Estimated by a model fitted to DFT

monoclinic hafnium oxide, Zr dopant on a Hf site adjacent to a Fe interstitial defect by surrogate HSE06 (remark: shallow levels aren't counted) → (+/0) defect level above the top of the valence band 3.59 eV